Rough figures, taken from calculations and perturbed at random

| crystal | space group | case | theory | remark | result |
|---|---|---|---|---|---|
| C | Fd-3m | one Al atom in place of a host C atom immediately neighbouring an extra H atom between lattice sites | approximate HSE06 | - | ε(-1/-2) above the valence band maximum 4.71 eV |
| HfZrO4 | Pc | nearest-neighbor pair of fluorine on the oxygen site and carbon replacing an oxygen atom, an ordered alloy | approximate HSE06 | - | transition level above valence band (+3/+1) 2.47 eV |
| wurtzite GaN | - | nearest-neighbour pair of Cd on the Ga sublattice and S substituting for N | approximate HSE06 | - | position of the +1/0 level above the VBM 0.14 eV |
| 4H-SiC | - | complex of interstitial C and a C atom at an interstitial site | approximate HSE06 | - | transition level for +2/+1 relative to the VBM 0.76 eV |
| silicon | - | first-neighbour pair formed by the Pt_Si substitutional defect and Sn on the Si sublattice | approximate HSE06 | - | +1/0 thermodynamic level (from VBM) 0.54 eV |
| monoclinic HfO2 | - | first-neighbour pair formed by an extra Cu atom between lattice sites and Lu at a site normally held by Hf | approximate HSE06 | - | position of the +1/0 level above the VBM 2.75 eV |
| bixbyite Y2O3 | - | Ge_Y substitution next to a H atom at an interstitial site | approximate HSE06 | - | (0/-2) level measured from the valence band maximum 3.9 eV |
| rhombohedral LaAlO3 | - | V_Al-H_i pair | approximate HSE06 | the host may rearrange around v_Al–H_i(0) | thermodynamic charge transition level (0/-2) from the valence band 1.07 eV |
| monoclinic ZrO2 | - | Ta on Zr's site next to interstitial H | approximate HSE06 | - | energy of the +2/0 transition above the valence band top 3.65 eV |
| beta-Si3N4 | P63/m | C_N-Ge_Si pair | approximate HSE06 | some electrons of C_N–Ge_Si(-3) may be the host's own | E(-1/-3) − E_VBM 5.55 eV |
| β-Ga2O3 | C2/m | S atom occupying an O site next to Si at a Ga site | approximate HSE06 | S_O–Si_Ga(+7) may not be converged; S_O–Si_Ga(+5) has rearranged away from the named sites; S_O–Si_Ga(+5) may not be converged; the host may rearrange around S_O–Si_Ga(+5); the host may rearrange around S_O–Si_Ga(+7) | ε(+7/+5) referenced to the valence band edge 0.43 eV |